# A fitted model's guesses for materials that may not exist (not calculations)

| Formula | Space group | Theory | Volume [Å³ per atom] |
|---|---|---|---|
| Mn2Co2NiGeSb | Pmn21 | ML-r2SCAN+rVV10 | 13.7 |